To the reader: each result here is what a machine-learned model estimates the named functional would give, not a calculation or measurement. Some random noise has been added.

Using estimated HSE06, we find that the sequential binding energy (energy with which the preformed neutral cluster holds one further neutral interstitial) for cobalt at an interstitial site held at a vacancy whose nearest neighbours include two Mg in diamond cubic Si is about 2.6 eV.
The estimated HSE06 value of the binding energy (positive if they attract) (between neutral defects) for As on W's site next to N on Se's site in 2H-WSe2 (P63/mmc) is 0.7 eV.
The entry for the complex formed by a Hf interstitial and Sc replacing Hf in HZO (HfZrO₄) (Pc, monoclinic, ordered mixed crystal) records the estimated HSE06 binding energy (positive if they attract) (between neutral defects) as 5.2 eV.
The estimated HSE06 value of the association energy for neutral defects (positive if bound) for the complex formed by a C substitutional and an Y substitutional in diamond-cubic Ge (Fd-3m, #227) is 1.6 eV.
For a system consisting of W(110) in contact with IrO2(100) across an interface containing fluorine at an areal density of 4.7 nm^-2 (remark: not checked against measurements), the estimated r2SCAN relaxed work of separation is 2.7 J m⁻².
The value we adopt for the estimated HSE06 binding energy Eb for neutral pair from neutral constituents (positive if bound) of the chromium-barium pair (CrSi–BaSi) in zincblende GeSi (an ordered alloy) is 1.60 eV.
Within estimated r2SCAN+rVV10, the work of separation (relaxed separated slabs minus the joined interface, per unit area, with the impurity on its preferred side) for the TiN(001)/NiGe(111) boundary decorated with 11.0 carbon atoms per square nanometre (remark: this method has passed no lab check, and failed one on pairs that react) comes to about 0.95 J m⁻².
If estimated HSE06 is used for Bi on Si's site next to interstitial Al in zinc-blende SiGe (F-43m, an ordered alloy), the resulting association energy (neutral pair from neutral constituents, energy released on pairing) is 0.3 eV.
Density functional theory with estimated r2SCAN puts the segregation energy per atom (most stable interface position minus a position inside the semiconductor) for one phosphorus atom in place of a host Si atom where ReSi meets Si(111) (remark: an idealized interface) at about -0.3 eV.
Checked the estimated r2SCAN interface segregation energy (referenced to the dopant inside the semiconductor, negative if the best interface site attracts it) for platinum at an interstitial site at the buried interface of V3Si-covered Si(110) (remark: an idealized interface) and got -3.3 eV.
The estimated HSE06 trapping energy (energy released when the neutral cluster binds one more neutral interstitial) for the defect in Ge made by adding vanadium at an interstitial site to a cluster of one Te substituted next to a vacancy is 2.60 eV.
